Estimates from a network trained on simulations

According to ML-r2SCAN+D4, the (010) surface plane of Si₃As₂S₃ (Imm2) has an E_vac − E_VBM of 5.74 eV.
At the ML-HSE level, Fr₅KAgI₃F₁₈ (P1̄) shows a predicted bandgap of 4.14 eV.